Approximate values from a learned model for possibly hypothetical materials:

Al0.4375Ga0.5625As/AlAs0.5Sb0.5 heterojunction, strained to InP (001) / ML-HSE06 + SOC (remark: this method failed a lab check) / valence band offset Ev(Al0.4375Ga0.5625As) − Ev(AlAs0.5Sb0.5): 0.0 eV